Estimates, from a fitted model

For each compound: ML-estimated ΔH_f [eV/atom]; ML-estimated highest phonon frequency [meV]; ML-estimated Debye temperature Θ_D [kelvin]; ML-estimated thermal conductivity [W/(m K)]
SnRu2 (Fd-3m) | 0.05 32.2 280 7.1
hafnium monoxide (Fm-3m) | -2.7 49.1 360 21.1
NaMg2 | 0.00 30.9 330 62
BrCl5 | -0.14 60.1 140 0.97
LiBrO4 | -0.41 116 300 2.65
BaSO3 | -2.5 127 290 2.42
Tl2La4O7 | -2.9 61.7 250 1.71
LiTlS (Pnma) | -0.8 45.6 160 1.01